Values estimated by a neural network for real and hypothetical materials.

ML-r²SCAN gives Sr<sub>2</sub>MgAg (P4/mmm, #123) an interband ε2 (3 eV) of 5.6.

ML-r²SCAN predicts that Pd<sub>3</sub>PtCo<sub>3</sub> (R-3, #148) has an interband ε2 (3 eV) of 13.

ML-r²SCAN gives CaCu<sub>2</sub>Au (Pmma, #51) an interband ε2 (3 eV) of 6.9.

ML-r²SCAN gives Er<sub>6</sub>Zn<sub>16</sub>Al<sub>7</sub> (Fm-3m, #225) an interband ε2 (3 eV) of 17.

ML-r²SCAN predicts that Mn<sub>3</sub>PdIn<sub>4</sub> (P4/mmm, #123) has an interband ε2 (3 eV) of 14.

ML-r²SCAN predicts that Ni<sub>2</sub>Be<sub>6</sub>Si (I4<sub>1</sub>/amd, #141) has an interband ε2 (3 eV) of 15.

ML-r²SCAN gives Ti2NbRu (P4/mmm) an interband ε2 (3 eV) of 22.

ML-r²SCAN predicts that Ca2Zn2Si3 (Cmcm) has an interband ε2 (3 eV) of 20.